Machine-learning estimates, not calculations

Task: estimate the ML-predicted r2SCAN result for Si-site Mn with an adjacent Si vacancy carrying total charge -1 in SiC (4H).
Answer: energy barrier for diffusion (excluding formation) 4.13 eV

Q: What does ML-predicted HSE06 give for the +3 state of P(i) in germanium?
A: The rate-limiting migration barrier is 1.27 eV.

Q: What does ML-r2SCAN give for the Ge interstitial with charge 0 in ZrO2 [P42/nmc] (tetragonal)?
A: The energy barrier for diffusion (excluding formation) is 1.23 eV.

Task: estimate the estimated r2SCAN result for the +6 state of the interstitial W atom in GeO2 (α-quartz).
Answer: rate-limiting migration barrier 1.74 eV

Task: estimate the estimated r2SCAN result for Lu migration by the interstitial mechanism in MgO [Fm-3m] (rock-salt, charge +3).
Answer: migration enthalpy 3.52 eV

Q: What does estimated r2SCAN give for phosphorus migration by the vacancy mechanism in In2O3 [Ia-3] (bixbyite, on In's site, paired with a vacancy of In, charge -1)?
A: The migration barrier is 2.66 eV.